Estimated by a model fitted to DFT

| compound | space group | case | theory | binding energy (positive if they attract) (Ga_O(+2) + Li_Al(-2) → Ga_O–Li_Al(0)) [eV] |
|---|---|---|---|---|
| theta-Al2O3 | C2/m | Ga on O's site next to Li on Al's site | surrogate HSE06 | 3.33 |